Compound  Space group  Case  Functional  Remark  (0/-) charge transition level above the VBM [eV]
AgBiTeS  Cm  S on the Bi site  ML-HSE  further charges may be stable  0.32
BiRhSe  P213  P on Se's site  ML-r²SCAN with HSE06 band edges  further charges may be stable  0.00
BaSc$_{2}$O$_{4}$  C2/c  Co at the Sc position  ML-DD-RSH-CAM  further charges may be stable  2.80
CuScS$_{2}$  P3m1  Cr at the Sc position  ML-r²SCAN with HSE06 band edges  further charges may be stable  1.03
CaGaF5  C2/c  interstitial F  ML-HSE  further charges may be stable  2.40
PtSnSe  Pca2$_{1}$  Br at the Se position  ML-r²SCAN with HSE06 band edges  further charges may be stable  0.81
Ca$_{5}$ZnO$_{6}$  P4/n  Rh at the Ca position  ML-r²SCAN with HSE06 band edges  further charges may be stable  3.49
ordered In$_{0.25}$Ga$_{0.75}$N  P$\bar{4}$3m  Sn at the Ga position  ML-r²SCAN with HSE06 band edges  further charges may be stable  2.56